Formula & Symmetry & Case & Theory & Remark & E$_{CBM}$ - E(1+/0) [eV] \\
\hline
CaTe & Fm$\bar{3}$m, No. 225 & F at the Te position (FTe) & ML-r2SCAN+rVV10 with HSE06 band edges & further charges may be stable & 0.08 \\
Ga$_{2}$MgGeN$_{4}$ & I$\bar{4}$2m, No. 121 & Cr at the Mg position (CrMg) & ML-HSE06 & further charges may be stable & 0.96 \\
Ti3GeO8 & P-43m & Ge vacancy & ML-r2SCAN with HSE06 band edges & further charges may be stable & 2.73 \\
AlCd$_{2}$AgTe$_{4}$ & I$\bar{4}$2m, No. 121 & Ti at the Al position (TiAl) & ML-DD-RSH-CAM & further charges may be stable & 1.32 \\
PdGeS$_{3}$ & C2/m, No. 12 & F at the S position (FS) & ML-HSE06 & further charges may be stable & 0.75 \\
BeCdSi2P4 & I-4 & C on P's site & ML-r2SCAN with HSE06 band edges & further charges may be stable & 2.07 \\
ordered Ba$_{0.5}$Sr$_{0.5}$Mg$_{5}$As$_{4}$ & P4/mmm, No. 123 & Fe at the Mg position (FeMg) & ML-DD-RSH-CAM & further charges may be stable & 1.03 \\
BP & P63mc & P on B's site & ML-r2SCAN with HSE06 band edges & further charges may be stable & 0.34 \\